{"formula": "non-crystalline Zr0.46Bi0.42Hf0.12O1.79", "xc": "ML-r2SCAN+rVV10", "remark": "a learned potential made the glass", "formation energy relative to the pure elements [eV per atom]": -2.76}
{"formula": "non-crystalline W0.51Al0.11N0.38", "xc": "ML-r2SCAN", "remark": "a learned potential made the glass", "formation energy relative to the pure elements [eV per atom]": -0.13}
{"formula": "a-Al0.47Co0.41B0.12", "xc": "ML-r2SCAN", "remark": "a learned potential made the glass", "formation energy relative to the pure elements [eV per atom]": -0.18}
{"formula": "non-crystalline C-B-H (41 at.% B and 4 at.% H, balance C, mass density 2.449 g cm⁻³)", "xc": "ML-r2SCAN+rVV10", "remark": "a learned potential made the glass", "formation energy relative to the pure elements [eV per atom]": 0.40}
{"formula": "amorphous Ba59B14N19C8 at 2.569 g/cm³", "xc": "ML-r2SCAN+rVV10", "remark": "a learned potential made the glass", "formation energy relative to the pure elements [eV per atom]": -0.36}
{"formula": "amorphous Zr58Al21Y21 oxide", "xc": "ML-r2SCAN+rVV10", "remark": "a learned potential made the glass", "formation energy relative to the pure elements [eV per atom]": -3.63}
{"formula": "non-crystalline Si–C (37 at.% Si and 63 at.% C, mass density 2.252 g cm⁻³)", "xc": "ML-r2SCAN+rVV10", "remark": "a learned potential made the glass", "formation energy relative to the pure elements [eV per atom]": 0.51}
{"formula": "non-crystalline SiAlOxNy (Si:Al = 54:46, O:N = 71:29)", "xc": "ML-r2SCAN+rVV10", "remark": "a learned potential made the glass", "formation energy relative to the pure elements [eV per atom]": -2.45}
{"formula": "non-crystalline Ba0.47Ge0.08S0.45", "xc": "ML-r2SCAN+rVV10", "remark": "a learned potential made the glass", "formation energy relative to the pure elements [eV per atom]": -1.81}
{"formula": "amorphous Si94Sr6 oxide", "xc": "ML-r2SCAN+rVV10", "remark": "a learned potential made the glass", "formation energy relative to the pure elements [eV per atom]": -3.00}
{"formula": "non-crystalline P0.54In0.31Zn0.15O1.965", "xc": "ML-r2SCAN+rVV10", "remark": "a learned potential made the glass", "formation energy relative to the pure elements [eV per atom]": -2.23}
{"formula": "glassy HfO2-Bi2O3-SiO2 (molar ratio 66.3:16.3:17.4)", "xc": "ML-r2SCAN+rVV10", "remark": "a learned potential made the glass", "formation energy relative to the pure elements [eV per atom]": -3.00}
{"formula": "non-crystalline B0.83Al0.17O1.5", "xc": "ML-r2SCAN+rVV10", "remark": "a learned potential made the glass", "formation energy relative to the pure elements [eV per atom]": -2.64}
{"formula": "amorphous P9As9Ge71Te11", "xc": "ML-r2SCAN+rVV10", "remark": "a learned potential made the glass", "formation energy relative to the pure elements [eV per atom]": 0.16}
{"formula": "non-crystalline Ga0.88Sb0.06S0.06", "xc": "ML-r2SCAN+rVV10", "remark": "a learned potential made the glass", "formation energy relative to the pure elements [eV per atom]": 0.05}
{"formula": "non-crystalline AlBaBOxNy (Al:Ba:B = 66:29:5, O:N = 70:30)", "xc": "ML-r2SCAN+rVV10", "remark": "a learned potential made the glass", "formation energy relative to the pure elements [eV per atom]": -2.58}
{"formula": "non-crystalline Ta0.27Ge0.55Se0.18", "xc": "ML-r2SCAN+rVV10", "remark": "a learned potential made the glass", "formation energy relative to the pure elements [eV per atom]": -0.12}
{"formula": "non-crystalline HfAlOxNy (Hf:Al = 51:49, O:N = 59:41)", "xc": "ML-r2SCAN+rVV10", "remark": "a learned potential made the glass", "formation energy relative to the pure elements [eV per atom]": -2.64}
{"formula": "non-crystalline Si0.93Sn0.07O2", "xc": "ML-r2SCAN+rVV10", "remark": "a learned potential made the glass", "formation energy relative to the pure elements [eV per atom]": -2.86}
{"formula": "non-crystalline La0.73W0.16Ga0.11O1.74", "xc": "ML-r2SCAN+rVV10", "remark": "a learned potential made the glass", "formation energy relative to the pure elements [eV per atom]": -3.30}
{"formula": "non-crystalline Ti0.76Zn0.13Al0.11O1.815", "xc": "ML-r2SCAN+rVV10", "remark": "a learned potential made the glass", "formation energy relative to the pure elements [eV per atom]": -3.14}
{"formula": "amorphous B53Sc47 oxynitride with 12% N", "xc": "ML-r2SCAN+rVV10", "remark": "a learned potential made the glass", "formation energy relative to the pure elements [eV per atom]": -2.93}
{"formula": "non-crystalline Al0.82Te0.18O1.59", "xc": "ML-r2SCAN+rVV10", "remark": "a learned potential made the glass", "formation energy relative to the pure elements [eV per atom]": -2.79}
{"formula": "non-crystalline B0.75Y0.25O1.5", "xc": "ML-r2SCAN+rVV10", "remark": "a learned potential made the glass", "formation energy relative to the pure elements [eV per atom]": -2.92}